* La4FeNiO10 (C2/m): ML-r²SCAN+U 12 component of the elastic stiffness tensor in Voigt notation 103 GPa